These calculated values have been blurred a little, so none is exact.

According to approximate HSE06+SOC, the electron barrier from the first layer into the second for the junction between gallium antimonide and In0.125Al0.875Sb on InAs(001) equals 0.21 eV.
Entry for La4Ti3O12(0001) on a KPrTe2(0001) substrate (remark: 4f levels left out): approximate r²SCAN+rVV10 with HSE06 band edges valence offset (film less substrate) = about -1.90 eV.
Entry for Pmmn TaNi3(010) on F-43m CdS(110) (remark: this method failed a lab check: work of separation): approximate r²SCAN+rVV10 work of separation = about 2.97 J/m².
At the approximate HSE06+SOC level, the electron barrier from the first layer into the second for In0.3125Al0.6875P/Al0.0625Ga0.9375As0.75P0.25 on GaAs0.75P0.25(001) is 0.4 eV.
Note on diffusion of oxygen-site fluorine via oxygen vacancies in polar orthorhombic hafnia (triply positive) (remark: The guest and the vacancy have formal charges of one sign, so they may repel, and be kept together only by the definition): upper bound on the migration barrier (in all three dimensions) with approximate DFT (r2SCAN) is 0.8 eV.
